Surrogate-model predictions

{"formula": "monoclinic ZrO₂", "sg": "P2₁/c", "case": "migration of the C_{O}–V_{O} pair, 2+ charge state", "xc": "estimated DFT-r2SCAN", "migration barrier [eV]": 2.24}
{"formula": "hexagonal La₂O₃", "case": "C_{O}-Crᵢ pair", "xc": "ML-estimated DFT-HSE06", "pair binding energy (C_{O}•• + Crᵢ•• -> (C_{O}–Crᵢ)••••, isolated defects minus complex) [eV]": 0.83}